Estimates for ideal, clean interfaces

compound, functional, remark, work of interfacial separation [J m⁻²]
Pt2Si(112) [I4/mmm]/YbHg(100) [Pm-3m], ML-estimated r2SCAN+rVV10, -, 3.38
Mo(110) [Im-3m]/PtAs2(110) [Pa-3], ML-estimated r2SCAN+rVV10, this method failed a lab check: work of separation, 3.6
V5Si3(101) [I4/mcm]/OsSb2(010) [Pnnm], ML-estimated r2SCAN+rVV10, this method failed a lab check: work of separation, 2.59
P63/mmc AuSn(10-10) on P63/mmc Os(0001), ML-estimated r2SCAN+rVV10, -, 2.86
TaN(100) [Fm-3m]/Cu3Sn(001) [Pmmn], ML-estimated r2SCAN+rVV10, -, 1.72
ScB12(110) [Fm-3m]/Cu2GeTe3(010) [Imm2], ML-estimated r2SCAN+rVV10, -, 1.76
AgCl(100) [Fm-3m]/KNiF3(100) [Pm-3m], ML-estimated r2SCAN+rVV10, -, 0.83
W5Si3(100) [I4/mcm]/PtAl(100) [P2_13], ML-estimated r2SCAN+rVV10, -, 3.11
P63/mmc Ti2GaN(0001) on Cc Cu2SiSe3(010), ML-estimated r2SCAN+rVV10, this method failed a lab check: work of separation, 3.41
CuAu(001) [P4/mmm]/HfH2(101) [I4/mmm], ML-estimated r2SCAN+rVV10, -, 2.92
NiS(10-11) [R3m]/Co2MnSn(100) [Fm-3m], ML-estimated r2SCAN+rVV10, -, 3.11
NiS(11-20) [R3m]/NbB(001) [Cmcm], ML-estimated r2SCAN+rVV10, -, 2.94
Im-3m Na(110) on P4/nmm PrOBr(001), ML-estimated r2SCAN+rVV10, this method failed a lab check: work of separation, 0.25
Cs(111) [Im-3m]/TaNi3(001) [Pmmn], ML-estimated r2SCAN+rVV10, -, 1.01
CuInS2(110) [I-42d]/BaF2(110) [Fm-3m], ML-estimated r2SCAN+rVV10, -, 0.59
MgPd(110) [Pm-3m]/ZnGeAs2(110) [I-42d], ML-estimated r2SCAN+rVV10, this method failed a lab check: work of separation, 1.7
Ga(111) [Cmce]/PtGe2(010) [Pnnm], ML-estimated r2SCAN+rVV10, -, 1.88
Pm-3m YPt3(100) on Pm-3m YMg(110), ML-estimated r2SCAN+rVV10, -, 4.53
Nb(110) [Im-3m]/K2MgH4(001) [I4/mmm], ML-estimated r2SCAN+rVV10, this method failed a lab check: work of separation, 0.55
AlNbO4(110) [C2/m]/Ba3SiO5(112) [I4/mcm], ML-estimated r2SCAN+rVV10, -, 1.06
NbFeSb(100) [F-43m]/BiOF(001) [P4/nmm], ML-estimated r2SCAN+rVV10, -, 0.94
P63/mmc Mo2GaC(0001) on Cmcm CaSO4(001), ML-estimated r2SCAN+rVV10, this method failed a lab check: work of separation, 0.81
Cr3C2(001) [Pnma]/Co(10-11) [P6_3/mmc], ML-estimated r2SCAN+rVV10, -, 4.94
Nd2O2Se(0001) [P-3m1]/Sc2O2S(0001) [P6_3/mmc], ML-estimated r2SCAN+rVV10, -, 1.18